orthorhombic La$_3$VBr$_3$ (Imm2, No. 44)
functional: ML-DFT (r2SCAN)
estimated E$_{gap}$: 0.00 eV